compound  symmetry  functional  result
Zr2Rh5PtB  P4mm  ML-r2SCAN, quasi-harmonic to first order  mean linear thermal expansion coefficient at room temperature from r2SCAN 7.9 ppm/K
ScNb2C2  C2/c  ML-r2SCAN, quasi-harmonic to first order  mean linear thermal expansion coefficient at room temperature from r2SCAN 5.0 ppm/K
NbCoAl  P4122  ML-r2SCAN, quasi-harmonic to first order  mean linear thermal expansion coefficient at room temperature from r2SCAN 7.7 ppm/K
Yb6CaHf(BO3)6  R-3  ML-r²SCAN  direction-averaged coefficient of linear thermal expansion (CLTE) at room temperature 11.0 ppm/K
CuTiO3  R3c  ML-r²SCAN  direction-averaged coefficient of linear thermal expansion (CLTE) at room temperature 7.9 ppm/K
PrHfNi4Pt3  I4mm  ML-r2SCAN, quasi-harmonic to first order  mean linear thermal expansion coefficient at room temperature from r2SCAN 10.3 ppm/K
ZrB2  P6/mmm  ML-r²SCAN  direction-averaged coefficient of linear thermal expansion (CLTE) at room temperature 5.0 ppm/K
fergusonite GdNbO4  -  ML-r²SCAN  direction-averaged coefficient of linear thermal expansion (CLTE) at room temperature 10.4 ppm/K
ordered Hf1.5Ti1.5C4  Immm  ML-r2SCAN, quasi-harmonic to first order  mean linear thermal expansion coefficient at room temperature from r2SCAN 6.1 ppm/K
HfTaMo2C4  Pnnm  ML-r2SCAN, quasi-harmonic to first order  mean linear thermal expansion coefficient at room temperature from r2SCAN 5.3 ppm/K
Al2Zn3Bi6N2  R-3  ML-r2SCAN+rVV10, quasi-harmonic to first order  mean linear thermal expansion coefficient at room temperature from r2SCAN 10.8 ppm/K
Li2AlBO4  I-4  ML-r2SCAN, quasi-harmonic to first order  mean linear thermal expansion coefficient at room temperature from r2SCAN 8.1 ppm/K
CoSi3  P-3m1  ML-r2SCAN, quasi-harmonic to first order  mean linear thermal expansion coefficient at room temperature from r2SCAN 7.6 ppm/K
V4Re6O19  I23  ML-r2SCAN, quasi-harmonic to first order  mean linear thermal expansion coefficient at room temperature from r2SCAN 3.8 ppm/K
Ta5Ni6  P6/mmm  ML-r²SCAN  direction-averaged coefficient of linear thermal expansion (CLTE) at room temperature 7.7 ppm/K
Na2Mg4Si2Pd2O13  P-1  ML-r2SCAN, quasi-harmonic to first order  mean linear thermal expansion coefficient at room temperature from r2SCAN 10.3 ppm/K